Values estimated by a neural network for real and hypothetical materials (not simulated directly)

compound	symmetry	functional	result
trigonal Ba₃(SH)₄S	#164	ML-r2SCAN+rVV10	estimated VBM–CBM gap 3.16 eV
orthorhombic LuBiO₃	#62	an ML model of an optimally tuned hybrid with spin-orbit coupling	estimated VBM–CBM gap 3.95 eV
hexagonal Sc₆IrMo₂	#189	ML-DFT-r2SCAN	ΔEf -0.19 eV per atom
Ti3Ir on H-terminated diamond(111)	-	ML-DFT-r2SCAN	interfacial energy 0.97 J/m^2